| Compound | Symmetry | Case | Functional | Remark | Result |
|---|---|---|---|---|---|
| Pd (110) contact to 1L MoS2 | - | - | ML-r2SCAN+rVV10 | - | ideal work of separation (unrelaxed) 1.66 J m⁻² |
| GdBiS3 | Pnma | temperature: 300 | ML-r2SCAN+rVV10 | - | mean κ_lat at 300 K with no phonon–isotope scattering (r2SCAN phonon BTE) 1.70 W/(m·K) |
| La2PdAu3Sn4 | P-4m2 | - | ML-r²SCAN | - | estimated band gap 0.00 eV |
| a-Ge15As16Se69 | - | - | ML-r2SCAN with HSE06's shift | a learned potential made the glass; this method failed a lab check | estimated optical gap E_opt from Tauc extrapolation 1.73 eV |
| Sr3ScBiFe2 | C2/m, No. 12 | - | ML-HSE | - | estimated band gap 0.00 eV |
| interface of ZnO with AlxGa1−xN (x = 0.75) grown on GaN(0001) | - | - | ML-HSE06 + spin-orbit coupling | this method failed a lab check | conduction-band edge of Al0.75Ga0.25N above that of ZnO 1.31 eV |
| ThSn2(110) surface | Cmmm, No. 65 | - | ML-r²SCAN | - | electron work function 4.09 eV |
| Sr dissolved in Ti at 550 K | - | - | ML-r²SCAN | - | free energy of solute segregation to grain boundaries -0.49 eV |